At the ML-r2SCAN meta-GGA level, W in Pt at 650 K shows a Gibbs energy of GB segregation of -0.03 eV.

At the ML-r2SCAN meta-GGA level, potassium in tantalum at 550 K shows a Gibbs energy of GB segregation of -1.77 eV.

According to ML-r2SCAN meta-GGA, lithium in aluminum at 450 K has a Gibbs energy of GB segregation of -0.23 eV.

According to ML-r2SCAN meta-GGA, Y in Cu at 400 K has a Gibbs energy of GB segregation of -1.47 eV.

At the ML-r2SCAN meta-GGA level, calcium in copper at 900 K shows a Gibbs energy of GB segregation of -1.32 eV.

According to ML-r2SCAN meta-GGA, Re in Cu at 450 K has a Gibbs energy of GB segregation of -0.27 eV.

According to ML-r2SCAN meta-GGA, chlorine in tungsten at 500 K has a Gibbs energy of GB segregation of -2.81 eV.

At the ML-r2SCAN meta-GGA level, zirconium in iridium at 550 K shows a Gibbs energy of GB segregation of -0.78 eV.

According to ML-r2SCAN meta-GGA, Ir in Ni at 700 K has a Gibbs energy of GB segregation of -0.21 eV.

According to ML-r2SCAN meta-GGA, Cr in Ta at 400 K has a Gibbs energy of GB segregation of -0.63 eV.

According to ML-r2SCAN meta-GGA, mercury in iridium at 650 K has a Gibbs energy of GB segregation of -0.98 eV.

At the ML-r2SCAN meta-GGA level, lithium in tungsten at 400 K shows a Gibbs energy of GB segregation of -0.85 eV.

According to ML-r2SCAN meta-GGA, oxygen in silver at 900 K has a Gibbs energy of GB segregation of -0.32 eV.

According to ML-r2SCAN meta-GGA, cadmium in aluminum at 800 K has a Gibbs energy of GB segregation of -0.37 eV.

According to ML-r2SCAN meta-GGA, zinc in iridium at 600 K has a Gibbs energy of GB segregation of -0.31 eV.

According to ML-r2SCAN meta-GGA, W in Al at 700 K has a Gibbs energy of GB segregation of -0.35 eV.

According to ML-r2SCAN meta-GGA, arsenic in cobalt at 550 K has a Gibbs energy of GB segregation of -0.58 eV.

At the ML-r2SCAN meta-GGA level, tin in gold at 450 K shows a Gibbs energy of GB segregation of -0.35 eV.

According to ML-r2SCAN meta-GGA, iron in copper at 800 K has a Gibbs energy of GB segregation of -0.14 eV.

At the ML-r2SCAN meta-GGA level, S in Cu at 500 K shows a Gibbs energy of GB segregation of -1.00 eV.

At the ML-r2SCAN meta-GGA level, palladium in molybdenum at 600 K shows a Gibbs energy of GB segregation of -1.17 eV.

According to ML-r2SCAN meta-GGA, nickel in titanium at 450 K has a Gibbs energy of GB segregation of -0.63 eV.

According to ML-r2SCAN meta-GGA, manganese in copper at 500 K has a Gibbs energy of GB segregation of -0.24 eV.

According to ML-r2SCAN meta-GGA, tellurium in copper at 700 K has a Gibbs energy of GB segregation of -0.93 eV.

According to ML-r2SCAN meta-GGA, niobium in iridium at 750 K has a Gibbs energy of GB segregation of -0.32 eV.

At the ML-r2SCAN meta-GGA level, mercury in hexagonal close-packed cobalt at 400 K shows a Gibbs energy of GB segregation of -0.66 eV.

At the ML-r2SCAN meta-GGA level, sulfur in tungsten at 400 K shows a Gibbs energy of GB segregation of -2.93 eV.

According to ML-r2SCAN meta-GGA, Ca in Ta at 450 K has a Gibbs energy of GB segregation of -1.19 eV.

According to ML-r2SCAN meta-GGA, indium in cobalt at 700 K has a Gibbs energy of GB segregation of -0.68 eV.

At the ML-r2SCAN meta-GGA level, carbon in iridium at 500 K shows a Gibbs energy of GB segregation of -1.23 eV.

According to ML-r2SCAN meta-GGA, antimony in copper at 800 K has a Gibbs energy of GB segregation of -0.71 eV.

At the ML-r2SCAN meta-GGA level, beryllium in molybdenum at 600 K shows a Gibbs energy of GB segregation of -1.36 eV.